| Compound | Space group | System | Functional | Remark | Result |
|---|---|---|---|---|---|
| Zr0.92Ge0.05Hf0.03O2 glass | - | - | ML-r²SCAN with HSE06's shift | a learned potential made the glass; this method failed a lab check | estimated Tauc gap 5.07 eV |
| Ca2Au2Al3 | C2/m, #12 | - | ML-r2SCAN | - | shear modulus 39.6 GPa |
| Y5Ga10P3C9 (112) | P21/m, #11 | - | ML-r2SCAN | - | work function 3.86 eV |
| interface between NiGa and InAlAs2(001) | - | - | ML-r2SCAN | - | interface energy 0.95 J/m² |
| interface between ZrIr3 and diamond(110) | - | - | ML-r2SCAN | - | interface energy 4.16 J/m² |
| Cr(BF4)F2 | P21/m, #11 | - | ML-r²SCAN+U | - | hole mass 21.4 m_e |
| YScPd | P21/m, #11 | - | ML-r2SCAN | - | resistivity at 300 K 123 μΩ cm |
| LiLaGeO4 | Pbcn, #60 | Ge–La antisite pair, charge: 0 | ML-r2SCAN | - | energy to exchange two nearby atoms 4.55 eV |
| MgNiAs2O6 | P1 | - | ML-r²SCAN+U | - | formation energy -1.70 eV/atom |
| Pt2Ge on SiGe(001) | - | - | ML-r²SCAN with HSE06 band edges | this method failed a lab check | electron barrier 0.83 eV |
| Ge2O3 | R-3, #148 | - | ML-r²SCAN and r²SCAN+rVV10 | - | electronic permittivity 4.04 |
| NaPd3O6 | C2/m, #12 | - | ML-r²SCANh | - | estimated band gap 1.44 eV |
| MoO3(100) (molybdite structure) with an Ir(111) overlayer | - | - | ML-r²SCAN+rVV10 with HSE06 band edges | - | electron barrier 0.37 eV |
| CaLaZrNiAl4 | P21/m, #11 | - | ML-r2SCAN | - | bulk modulus 71 GPa |
| LaYO3/PbSn0.5Ti0.5O3 on Sr0.5Pb0.5Zr0.75Ti0.25O3(001) | - | - | an ML model of a dielectric-dependent hybrid + spin-orbit coupling | this method failed a lab check | hole barrier from the first layer into the second -0.77 eV |
| AlTl6Se8 (0001) | R-3, #148 | - | ML-r²SCAN+rVV10 | - | surface energy 0.22 J/m2 |
| Ta0.68Hf0.17Lu0.09Mg0.06O2.23 glass | - | - | ML-r²SCAN+rVV10 | a learned potential made the glass | formation energy -3.21 eV/atom |
| amorphous P65Ge16Te19 | - | - | ML-r²SCAN with HSE06's shift | a learned potential made the glass; this method failed a lab check | estimated Tauc gap 0.69 eV |
| Zr3Zn2Ga4Ag | Pmm2 | - | ML-r2SCAN | - | formation energy -0.46 eV/atom |
| Ca0.5Sr0.5TiO3/PbTi0.75Hf0.25O3 heterojunction, pseudomorphic on CaHfO3(001) | - | - | an ML model of a dielectric-dependent hybrid + spin-orbit coupling | this method failed a lab check | electron barrier from the first layer into the second -0.21 eV |
| amorphous As15Ge9Se76 | - | - | ML-HSE06 | a learned potential made the glass | estimated gap without tail states 2.27 eV |
| TiNbO3N (010) | Amm2, #38 | - | ML-r2SCAN | - | ionization potential 6.84 eV |
| Ca8Si4PbO17 | Fm-3m, #225 | - | ML-r2SCAN | - | formation energy -3.13 eV/atom |
| Ti5InW6N13 | Pm-3m, #221 | neutral indium vacancy, In-rich | ML-r2SCAN | - | formation energy -0.78 eV |